Output of a DFT surrogate for real and hypothetical materials

crystal & space group & case & functional & result \\
\hline
orthorhombic K3S8Si2TlZn2 & P222 & temperature: 300 & ML-r2SCAN & directionally averaged lattice thermal conductivity κl at 300 K for a monoisotopic composition (Peierls–Boltzmann equation, r2SCAN) 0.58 W/(m K) \\
triclinic Nd2Ge2O7 (neodymium digermanate) & P-1 & at 300 K & ML-r2SCAN & lattice thermal conductivity κ_pure of isotopically pure material 1.56 W/(m K) \\
monoclinic copper indium oxide CuIn3O8 & C2/m & at 300 K & ML-r2SCAN+U & lattice thermal conductivity κ_pure of isotopically pure material 9.1 W/(m K) \\
trigonal O6RhTeY & P-31c & at 300 K & ML-r2SCAN & lattice thermal conductivity κ_pure of isotopically pure material 13.3 W/(m K) \\
orthorhombic AlAsSe3Zn3 & Pmm2 & temperature: 300 & ML-r2SCAN & directionally averaged lattice thermal conductivity κl at 300 K for a monoisotopic composition (Peierls–Boltzmann equation, r2SCAN) 13.9 W/(m K) \\
trigonal BaO6RuSb & P-3m1 & at 300 K & ML-r2SCAN & lattice thermal conductivity κ_pure of isotopically pure material 6.2 W/(m K) \\
monoclinic Ge6P3Sb & P21/m & at 300 K & ML-r2SCAN+rVV10 & lattice thermal conductivity κ_pure of isotopically pure material 11.6 W/(m K) \\
tetragonal BaCr3O15PuSb3 & I4/mcm & at 300 K & ML-r2SCAN+U & lattice thermal conductivity κ_pure of isotopically pure material 8.6 W/(m K) \\
monoclinic AgS4ScSi & Cm & - & ML-r2SCAN+rVV10 & directionally averaged lattice thermal conductivity κl at 300 K for a monoisotopic composition (Peierls–Boltzmann equation, r2SCAN) 1.10 W/(m K) \\
monoclinic As2MnS4 & C2/m & at 300 K & ML-r2SCAN+rVV10 & lattice thermal conductivity κ_pure of isotopically pure material 2.15 W/(m K) \\
trigonal scandium aluminum silver sulfide ScAlAg10S8 & P-31m & at 300 K & ML-r2SCAN & lattice thermal conductivity κ_pure of isotopically pure material 0.40 W/(m K) \\
rhombohedral B6CaHfO18Sr6 & R-3 & - & ML-r2SCAN & directionally averaged lattice thermal conductivity κl at 300 K for a monoisotopic composition (Peierls–Boltzmann equation, r2SCAN) 1.38 W/(m K) \\
RbAmO3 & Pm-3m & at 300 K & ML-r2SCAN & lattice thermal conductivity κ_pure of isotopically pure material 6.0 W/(m K) \\
monoclinic rubidium nickel arsenide Rb2NiAs2 & C2 & temperature: 300 & ML-r2SCAN & directionally averaged lattice thermal conductivity κl at 300 K for a monoisotopic composition (Peierls–Boltzmann equation, r2SCAN) 0.74 W/(m K) \\
cubic ruthenium hafnium germanide Ru2HfGe & Fm-3m & at 300 K & ML-r2SCAN & lattice thermal conductivity κ_pure of isotopically pure material 18.8 W/(m K) \\
monoclinic Bi2Ca2ClHoMgO7 & Cc & at 300 K & ML-r2SCAN & lattice thermal conductivity κ_pure of isotopically pure material 2.27 W/(m K) \\
triclinic C10H9NO3S & P-1 & at 300 K & ML-r2SCAN+rVV10 & lattice thermal conductivity κ_pure of isotopically pure material 1.60 W/(m K) \\
monoclinic copper palladium fluoride Cu2PdF8 & P21/c & at 300 K & ML-r2SCAN & lattice thermal conductivity κ_pure of isotopically pure material 2.45 W/(m K) \\
Ho4Si3Se8S4 & Pbcn & at 300 K & ML-r2SCAN+rVV10 & lattice thermal conductivity κ_pure of isotopically pure material 0.73 W/(m K) \\
tetragonal titanium lead oxide TiPb2O4 & P42/mbc & - & ML-r2SCAN & directionally averaged lattice thermal conductivity κl at 300 K for a monoisotopic composition (Peierls–Boltzmann equation, r2SCAN) 2.28 W/(m K) \\
monoclinic HfSe3 (hafnium triselenide) & P21/m & at 300 K & ML-r2SCAN+rVV10 & lattice thermal conductivity κ_pure of isotopically pure material 4.5 W/(m K) \\
orthorhombic N4SiZr2 & P212121 & at 300 K & ML-r2SCAN+rVV10 & lattice thermal conductivity κ_pure of isotopically pure material 6.0 W/(m K) \\
monoclinic AuGe2IrS9Sc2 & Cc & at 300 K & ML-r2SCAN & lattice thermal conductivity κ_pure of isotopically pure material 0.96 W/(m K) \\
monoclinic C17H8Br2O3 & C2/c & - & ML-r2SCAN & directionally averaged lattice thermal conductivity κl at 300 K for a monoisotopic composition (Peierls–Boltzmann equation, r2SCAN) 1.45 W/(m K) \\
monoclinic B4Mo3O15 & Pm & - & ML-r2SCAN & directionally averaged lattice thermal conductivity κl at 300 K for a monoisotopic composition (Peierls–Boltzmann equation, r2SCAN) 2.24 W/(m K) \\
tetragonal MgIn2S4 (magnesium thioindate) & I-4 & temperature: 300 & ML-r2SCAN+rVV10 & directionally averaged lattice thermal conductivity κl at 300 K for a monoisotopic composition (Peierls–Boltzmann equation, r2SCAN) 6.6 W/(m K) \\
trigonal manganese tin vanadium fluoride MnSnVF6 & P-31c & at 300 K & ML-r2SCAN & lattice thermal conductivity κ_pure of isotopically pure material 1.38 W/(m K) \\
orthorhombic Bi4SeTe5 & Pbcm & at 300 K & ML-r2SCAN+rVV10 & lattice thermal conductivity κ_pure of isotopically pure material 0.89 W/(m K) \\
orthorhombic silver mercury gallium sulfide AgHg2GaS4 & Pmn21 & temperature: 300 & ML-r2SCAN+rVV10 & directionally averaged lattice thermal conductivity κl at 300 K for a monoisotopic composition (Peierls–Boltzmann equation, r2SCAN) 0.42 W/(m K) \\
tetragonal C24H20BNa (sodium tetraphenylboron) & I-42m & - & ML-r2SCAN & directionally averaged lattice thermal conductivity κl at 300 K for a monoisotopic composition (Peierls–Boltzmann equation, r2SCAN) 1.38 W/(m K) \\
Sc2Te3 & R-3m & temperature: 300 & ML-r2SCAN+rVV10 & directionally averaged lattice thermal conductivity κl at 300 K for a monoisotopic composition (Peierls–Boltzmann equation, r2SCAN) 5.1 W/(m K) \\
PbFe2(TaO4)2(OH)2 & C2/m & at 300 K & ML-r2SCAN+U & lattice thermal conductivity κ_pure of isotopically pure material 2.38 W/(m K) \\